Machine-learning estimates, not calculations

formula; symmetry; case; theory; remark; result
wurtzite GaN; -; interstitial H and the Te-on-N substitution side by side; ML-estimated HSE06; -; binding energy (positive if they attract) (Te_N(+1) + H_i(-1) → Te_N–H_i(0)) 1.02 eV
SrTiO3; I4/mcm; interstitial W with charge +2, tetragonal; ML-estimated r2SCAN; -; activation energy for migration 1.83 eV
m-ZrO2; -; Sc replacing a Zr atom paired with a Fe_i interstitial; surrogate HSE06; shallow levels aren't counted; position of the +2/+1 level above the VBM 1.92 eV
SiGe, ordered as zinc blende (the real alloy is random); -; C_Si-H_Ge complex; estimated HSE06; shallow levels aren't counted; ε(-1/-2) referenced to the valence band edge 1.06 eV
zinc-blende GaAs; -; C_Ga substitutional defect as a nearest neighbour of substitutional Al on the Ga site; ML-estimated HSE06; shallow levels aren't counted; ε(+1/-1) above the valence band maximum 1.24 eV
cubic CeO2; -; substitutional zinc on the cerium sublattice next to interstitial copper; estimated HSE06; shallow levels aren't counted; energy of the +2/+1 transition above the valence band top 0.62 eV
wurtzite AlN; P63mc; Fe on Al's site next to Nb on Al's site; surrogate HSE06; shallow levels aren't counted; -1/-2 thermodynamic level (from VBM) 5.53 eV
InP; -; Re_int carrying total charge +3, zinc-blende; ML-predicted HSE06; -; long-range migration barrier 1.72 eV
hafnon (HfSiO4); -; Ga at a site normally held by O and Mo occupying one Si site side by side; ML-estimated HSE06; shallow levels aren't counted; 0/-1 ionization level above the VBM 4.43 eV
monoclinic HfO2; -; first-neighbour pair formed by the N interstitial and the As_Hf substitutional defect; estimated HSE06; shallow levels aren't counted; E(+4/+3) − E_VBM 1.08 eV
silicon; -; C_i-Si_i complex; ML-HSE06; -; pair binding energy (C_i(0) + Si_i(0) → C_i–Si_i(0)) 3.27 eV
beta-Ga2O3; C2/m; As replacing an O atom next to substitutional C on the O sublattice; surrogate HSE06; -; energy released by the reaction As_O(-1) + C_O(0) → As_O–C_O(-1) 1.56 eV
C-type yttrium(III) oxide; -; complex of O-site S and a vanadium interstitial defect; estimated HSE06; shallow levels aren't counted; (0/+) charge transition level above the VBM 4.47 eV
Hf0.5Zr0.5O2 in hafnia's polar orthorhombic form, with Hf and Zr in alternate (001) planes; -; nearest-neighbor pair of a strontium atom occupying a hafnium site and boron at a hafnium site; ML-estimated HSE06; -; binding energy (positive if they attract) (between neutral defects) 1.8 eV
diamond; -; H_C-P_C complex; ML-estimated HSE06; -; fixed-charge binding energy for H_C(-1) + P_C(+1) → H_C–P_C(0) 3.18 eV
Al2O3; C2/m; tungsten migration by the interstitial mechanism, θ-phase, charge +3; ML-r2SCAN; -; activation energy for migration 1.64 eV
α-quartz SiO2; P3221; 1NN complex of Se occupying one O site with Sc substituting for Si; surrogate HSE06; -; complex binding energy, Sc_Si(-1) + Se_O(0) → Sc_Si–Se_O(-1) 0.31 eV
TiO2; -; interstitial Fe in charge state +4, anatase; ML-estimated HSE06; -; activation energy for migration 1.06 eV
4H-SiC; -; W on interstitial sites carrying total charge +3; ML-predicted r2SCAN; -; migration energy 2.35 eV
InGaAs2; -; interstitial Nb atom with charge +2, ordered zinc-blende; ML-r2SCAN; -; hopping barrier for long-range diffusion 1.21 eV
2H-WSe2; P63/mmc; Mo on W's site next to interstitial Fe; surrogate HSE06; -; fixed-charge binding energy for Mo_W(0) + Fe_i(+2) → Mo_W–Fe_i(+2) -0.04 eV
BN; F-43m; cadmium substituting for boron next to a Si_B substitution; ML-HSE06; -; binding energy associated with Cd_B(-1) + Si_B(+1) → Cd_B–Si_B(0) 0.66 eV
fcc Ag; -; substitutional S on the Ag sublattice diffusing with a Ag vacancy; surrogate r2SCAN; -; migration barrier 0.47 eV
zinc-blende AlAs; F-43m; substitutional zirconium on the aluminum sublattice beside tin in place of one aluminum atom; estimated HSE06; -; energy gain upon Sn_Al(+1) + Zr_Al(-1) → Sn_Al–Zr_Al(0) 0.41 eV